Output of a DFT surrogate for materials that may not exist.

ruthenium(0001) deposited on rhombohedral perovskite-structured lanthanum aluminate (10−10) / ML-r2SCAN+rVV10 with HSE06 band edges / φ_Bn: 2.08 eV
nickel monoaluminide (110) deposited on litharge-structured tin monoxide (001) / ML-r2SCAN+rVV10 with HSE06 band edges / φ_Bn: -0.28 eV